Calculated results with some random noise added

monoclinic HfO2 (space group P21/c), vacancy of O next to interstitial H / approximate HSE06 (remark: the atom fills the vacancy) / transition level above valence band (+1/-1) 4.84 eV